1. largely disordered Tl3Ir on an amorphous HfO2 substrate: ML-r²SCAN (remark: a learned potential made the glass; this method failed a lab check) effective work function 3.98 eV
2. crystalline W3SiN4 on amorphous Al2O3: ML-r²SCAN (remark: a learned potential made the glass; this method failed a lab check) effective work function 4.56 eV
3. largely disordered Ba3Al on an amorphous Al2O3 substrate, interfacial oxygen 2 nm⁻²: ML-r²SCAN (remark: a learned potential made the glass; this method failed a lab check) effective work function 3.02 eV
4. Ir3Zn on amorphous HfSiO4 with 7 O/nm² between them: ML-r²SCAN (remark: a learned potential made the glass; this method failed a lab check) effective work function 5.79 eV
5. crystalline TaTi on an amorphous Al2O3 substrate: ML-r²SCAN (remark: a learned potential made the glass; this method failed a lab check) effective work function 3.81 eV
6. largely disordered Al3Ir on amorphous Al2O3 with 4.5 O/nm² between them: ML-r²SCAN (remark: a learned potential made the glass; this method failed a lab check) effective work function 3.58 eV
7. ZrNi on amorphous ZrO2 with 2 O/nm² between them: ML-r²SCAN (remark: a learned potential made the glass; this method failed a lab check) effective work function 3.66 eV
8. BaCd on an amorphous Al2O3 substrate, interfacial oxygen 7 nm⁻²: ML-r²SCAN (remark: a learned potential made the glass; this method failed a lab check) effective work function 3.56 eV
9. Mo3Ir on an amorphous ZrO2 substrate: ML-r²SCAN (remark: a learned potential made the glass; this method failed a lab check) effective work function 4.13 eV
10. largely disordered Cu3Zr on an amorphous ZrO2 substrate, interfacial oxygen 4.5 nm⁻²: ML-r²SCAN (remark: a learned potential made the glass; this method failed a lab check) effective work function 3.82 eV
11. crystalline HfMoC2 on an amorphous Al2O3 substrate: ML-r²SCAN (remark: a learned potential made the glass; this method failed a lab check) effective work function 3.92 eV
12. NiZr on an amorphous HfSiO4 substrate: ML-r²SCAN (remark: a learned potential made the glass; this method failed a lab check) effective work function 3.94 eV
13. IrY on an amorphous ZrO2 substrate: ML-r²SCAN (remark: a learned potential made the glass; this method failed a lab check) effective work function 3.62 eV
14. W3Au on amorphous ZrO2: ML-r²SCAN (remark: a learned potential made the glass; this method failed a lab check) effective work function 4.24 eV
15. crystalline W3RuC4 on an amorphous HfO2 substrate, interfacial oxygen 7 nm⁻²: ML-r²SCAN (remark: a learned potential made the glass; this method failed a lab check) effective work function 4.55 eV
16. Bi3W on an amorphous Al2O3 substrate: ML-r²SCAN (remark: a learned potential made the glass; this method failed a lab check) effective work function 4.33 eV